# Learned estimates of DFT results

Crystal & Symmetry & System & Theory & Remark & Result \\
\hline
InGa3Se5 & P3m1 & (10-13) surface & ML-r2SCAN+rVV10 & - & surface energy 0.49 J/m² \\
In0.1875Al0.8125P/AlAs on GaAs(110) & - & - & ML-HSE06 with spin–orbit coupling & this method failed a lab check & electron barrier from the first layer into the second 0.14 eV \\
MnPt$_3$Cu & Cmcm & neutral platinum vacancy, Pt-rich conditions & ML-DFT-r2SCAN & - & defect formation energy 1.45 eV \\
MoSnO$_5$ & Pnma & - & ML-r2SCAN+rVV10 & - & estimated band gap 2.70 eV \\
KNa$_2$Cu$_2$AgAs$_2$ & C2/m & - & ML-r2SCANh & - & electronic permittivity 8.2 \\
Cu(001) on TiSi-terminated Ti$_5$Si$_3$(10$\bar{1}$1) & - & - & ML-r2SCAN+rVV10 & this method failed a lab check & work of separation 3.23 J/m² \\
Si(001) covered by Zr$_5$Te$_4$, with segregated Er & - & - & ML-r2SCAN with HSE06 band edges & this method failed a lab check; 4f levels left out & electron barrier 0.26 eV \\
CsRbCN$_2$ & Cm & rubidium vacancy & ML-r2SCAN with HSE06 band edges & further charges may be stable & transition level above valence band (0/-1) 1.11 eV \\
Y12Al5Ga4Co5 & P2221 & - & ML-DFT-r2SCAN & - & energy of formation -0.44 eV per atom \\
C$_{11}$H$_{11}$N$_3$O$_2$S & P$\bar{1}$ & - & ML-DFT-HSE06 & - & estimated band gap 3.47 eV \\
Rb$_3$Mn$_3$GePb$_2$Br$_{15}$ & C2/c & - & ML-r2SCAN+U+rVV10 & - & hole mass 2.99 m_e \\
Mn$_3$Zr$_2$P$_6$O$_{24}$Te & P1 & - & ML-DFT-HSE06 & - & estimated band gap 1.79 eV \\